- Al8P6Te3 (11-20) (space group P3m1, no. 156): an ML model of the study of adsorption in HSE06+D4 (starting from r2SCAN's structures) HSE06-D4 E_ad of H 0.01 eV
- S8TlV4 (0001) (space group R3m, no. 160): ML-r2SCAN ΔE_NH2* (r2SCAN) 0.55 eV
- Ag3Ca4Te (0 0 1) (space group Pmm2, no. 25): an ML model of the study of adsorption in HSE06+D4 (starting from r2SCAN+rVV10's structures) E_ads of CO (HSE06+D4) -0.79 eV
- Ag2Cu2In4Pt (10-17) (space group R32, no. 155): an ML model of the study of adsorption in HSE06 (starting from r2SCAN's structures) HSE06 adsorption energy of F -0.39 eV
- CoOs3 (20-21) (space group P-6m2, no. 187): ML-RPBE H adsorption energy (RPBE) -0.52 eV
- YSc2Mg (space group Immm), (051) surface: ML-RPBE H adsorption energy (RPBE) -0.93 eV
- Cu3Ge2NiSc8Sn6 (1 0 -2) (space group P2/m, no. 10): ML-RPBE C adsorption energy (RPBE) 2.19 eV
- NdPd3S4 (space group Pm-3n), (211) surface: ML-r2SCAN ΔE_CO* (r2SCAN) -1.21 eV
- AlNRh3 (10-14) (space group R-3m, no. 166): ML-RPBE H adsorption energy (RPBE) -0.49 eV
- GeRb4Se4 (1 0 0) (space group P-43n, no. 218): an ML model of the study of adsorption in HSE06+D4 (starting from r2SCAN+rVV10's structures) E_ads of CO (HSE06+D4) -0.40 eV
- CaCoSn2 (0001) (space group R-3m, no. 166): ML-RPBE N adsorption energy (RPBE) 0.12 eV
- CdVO3 (space group Pnma), (120) surface: ML-r2SCAN ΔE_CH3* (r2SCAN) 0.42 eV